{"formula": "TlSnI2F", "sg": "P21/m", "xc": "ML-r2SCAN+rVV10 shifted to the HSE06 gap", "absorption threshold for vertical transitions at α = 1 μm⁻¹ [eV]": 2.95}
{"formula": "C10H14CoP8O2", "sg": "C2/m", "xc": "ML-r2SCAN+rVV10 shifted to the HSE06 gap", "absorption threshold for vertical transitions at α = 1 μm⁻¹ [eV]": 2.56}
{"formula": "K2SeCl4", "sg": "I4/mmm", "xc": "ML-r2SCAN+rVV10 shifted to the HSE06 gap", "absorption threshold for vertical transitions at α = 1 μm⁻¹ [eV]": 4.20}
{"formula": "AgBi2InTe5", "sg": "Cmc21", "xc": "ML-r2SCAN shifted to the HSE06 gap + spin-orbit coupling", "absorption threshold for vertical transitions at α = 1 μm⁻¹ [eV]": 0.81}
{"formula": "MgGe(BO3)2", "sg": "R-3", "xc": "ML-r2SCAN shifted to the HSE06 gap", "absorption threshold for vertical transitions at α = 1 μm⁻¹ [eV]": 6.96}
{"formula": "Rb2TlZn2F7", "sg": "I4/mmm", "xc": "ML-r2SCAN shifted to the HSE06 gap", "absorption threshold for vertical transitions at α = 1 μm⁻¹ [eV]": 6.13}
{"formula": "Ba2Bi2S2Te3", "sg": "C2/m", "xc": "ML-r2SCAN shifted to the HSE06 gap + spin-orbit coupling", "absorption threshold for vertical transitions at α = 1 μm⁻¹ [eV]": 0.85}
{"formula": "LiSb2Te2", "sg": "P1", "xc": "ML-r2SCAN+rVV10 shifted to the HSE06 gap", "absorption threshold for vertical transitions at α = 1 μm⁻¹ [eV]": 0.92}
{"formula": "Na2B2Nb2O9", "sg": "P21", "xc": "ML-r2SCAN shifted to the HSE06 gap", "absorption threshold for vertical transitions at α = 1 μm⁻¹ [eV]": 4.99}
{"formula": "Tl2RbCrF6", "sg": "Fm-3m", "xc": "ML-r2SCAN+U shifted to the HSE06 gap", "absorption threshold for vertical transitions at α = 1 μm⁻¹ [eV]": 5.68}
{"formula": "Rb5Al4Si3IO14", "sg": "P-3", "xc": "ML-r2SCAN shifted to the HSE06 gap", "absorption threshold for vertical transitions at α = 1 μm⁻¹ [eV]": 5.68}
{"formula": "ErCO3", "sg": "Pmmn", "xc": "ML-r2SCAN shifted to the HSE06 gap + spin-orbit coupling", "absorption threshold for vertical transitions at α = 1 μm⁻¹ [eV]": 5.25}
{"formula": "NTiO4", "sg": "C2/m", "xc": "ML-r2SCAN+U shifted to the HSE06 gap", "absorption threshold for vertical transitions at α = 1 μm⁻¹ [eV]": 3.40}
{"formula": "Fr3NpBr6", "sg": "R-3", "xc": "ML-r2SCAN+rVV10 shifted to the HSE06 gap", "absorption threshold for vertical transitions at α = 1 μm⁻¹ [eV]": 4.61}
{"formula": "Sr2TiGeO6", "sg": "Fm-3m", "xc": "ML-r2SCAN shifted to the HSE06 gap", "absorption threshold for vertical transitions at α = 1 μm⁻¹ [eV]": 4.68}
{"formula": "Lu2In2O7", "sg": "P1", "xc": "ML-r2SCAN+U shifted to the HSE06 gap", "absorption threshold for vertical transitions at α = 1 μm⁻¹ [eV]": 4.03}
{"formula": "ErTl7Cl24", "sg": "R3", "xc": "ML-r2SCAN+rVV10 shifted to the HSE06 gap", "absorption threshold for vertical transitions at α = 1 μm⁻¹ [eV]": 2.85}
{"formula": "Rb6Zr2TiSe4S2O3", "sg": "C2/c", "xc": "ML-r2SCAN shifted to the HSE06 gap", "absorption threshold for vertical transitions at α = 1 μm⁻¹ [eV]": 3.15}
{"formula": "RaMoON2", "sg": "C2221", "xc": "ML-r2SCAN shifted to the HSE06 gap", "absorption threshold for vertical transitions at α = 1 μm⁻¹ [eV]": 1.98}
{"formula": "KBaB3S6", "sg": "Cc", "xc": "ML-r2SCAN shifted to the HSE06 gap", "absorption threshold for vertical transitions at α = 1 μm⁻¹ [eV]": 3.91}
{"formula": "UHSeBr", "sg": "R3m", "xc": "ML-r2SCAN+rVV10 shifted to the HSE06 gap", "absorption threshold for vertical transitions at α = 1 μm⁻¹ [eV]": 2.19}
{"formula": "PbYRbBr6", "sg": "P1", "xc": "ML-r2SCAN+rVV10 shifted to the HSE06 gap", "absorption threshold for vertical transitions at α = 1 μm⁻¹ [eV]": 4.73}
{"formula": "GeTa(AsO4)3", "sg": "R3c", "xc": "ML-r2SCAN shifted to the HSE06 gap", "absorption threshold for vertical transitions at α = 1 μm⁻¹ [eV]": 5.52}
{"formula": "RbTaCl2F4", "sg": "P42/mcm", "xc": "ML-r2SCAN shifted to the HSE06 gap", "absorption threshold for vertical transitions at α = 1 μm⁻¹ [eV]": 5.93}
{"formula": "SrBeSe2", "sg": "I-42d", "xc": "ML-r2SCAN shifted to the HSE06 gap", "absorption threshold for vertical transitions at α = 1 μm⁻¹ [eV]": 3.68}
{"formula": "ArV2Fe4Se6S8", "sg": "C2/c", "xc": "ML-r2SCAN+rVV10 shifted to the HSE06 gap", "absorption threshold for vertical transitions at α = 1 μm⁻¹ [eV]": 1.45}
{"formula": "BaCaCu2O4", "sg": "P4/mmm", "xc": "ML-r2SCAN+U shifted to the HSE06 gap", "absorption threshold for vertical transitions at α = 1 μm⁻¹ [eV]": 2.81}
{"formula": "C4H5As", "sg": "Pnma", "xc": "ML-r2SCAN+rVV10 shifted to the HSE06 gap", "absorption threshold for vertical transitions at α = 1 μm⁻¹ [eV]": 4.58}
{"formula": "C13H12La2O5", "sg": "P21", "xc": "ML-r2SCAN+rVV10 shifted to the HSE06 gap", "absorption threshold for vertical transitions at α = 1 μm⁻¹ [eV]": 4.31}
{"formula": "Fr3GdBi2S6", "sg": "C2/m", "xc": "ML-r2SCAN shifted to the HSE06 gap + spin-orbit coupling", "absorption threshold for vertical transitions at α = 1 μm⁻¹ [eV]": 2.40}
{"formula": "Ba6Bi2Al12O27", "sg": "R3", "xc": "ML-r2SCAN shifted to the HSE06 gap", "absorption threshold for vertical transitions at α = 1 μm⁻¹ [eV]": 5.07}
{"formula": "PbHfCl6", "sg": "P-31c", "xc": "ML-r2SCAN+rVV10 shifted to the HSE06 gap", "absorption threshold for vertical transitions at α = 1 μm⁻¹ [eV]": 5.00}